According to ML-r²SCAN shifted to the HSE06 gap + spin-orbit coupling, HgAg2IBr3 (space group Cm, monoclinic) has an onset of direct absorption at 10 per μm of 3.04 eV.
At the ML-r²SCAN+rVV10 level, TcFr2IBr5 (space group I4mm, tetragonal) shows an electron density of states mass of 4.4 m_e.
At the ML-r²SCAN+rVV10 level, PtBiTiZr3S9 (space group R-3m, rhombohedral) shows a rms Fermi velocity of 3.11 ×10⁵ m/s.
According to ML-r2SCAN meta-GGA, the Hf-Mg-Al-Sn compound Hf2Mg2Al4Sn5 (space group P2/m, monoclinic) has a states at Fermi level with spin-orbit coupling of 0.378 per eV per atom.